formula  space group  case  functional  vacuum work function [eV]
Hf4ZrC4  I4/m  (001) surface  ML-r²SCAN  3.47
GaCo4Bi5S5O6  R3m, #160  (10-11) slab  ML-r2SCAN+rVV10  4.55
CuPd5Ge2  Immm  (103) surface  ML-r²SCAN  4.76
Au2InSb  Pm  (10-2) surface  ML-r²SCAN  4.39
NbPt2  P6/mmm, #191  (21-30) slab  ML-r²SCAN  4.91
Nb2O3  R-3c, #167  (0001) slab  ML-r²SCAN  3.64
Sc3Bi2Se  P-3m1, #164  (01-11) slab  ML-r2SCAN+rVV10  3.66
La6SnSb  Pmc21, #26  (021) slab  ML-r2SCAN+rVV10  2.97